Machine-learning estimates, not calculations

Within estimated r²SCAN+rVV10, a γ-Ni (111)/rhombohedral B (10-11) stack (remark: this method failed a lab check: work of separation) is found to have an ideal work of separation (W_sep) of 4.4 J/m².